{"formula": "VZnInIrO6", "sg": "P1", "xc": "ML-r²SCAN+U", "shear modulus [GPa]": 65}
{"formula": "NaPrGeTeSe2", "sg": "P3m1", "xc": "ML-r²SCAN+rVV10", "bulk modulus [GPa]": 37}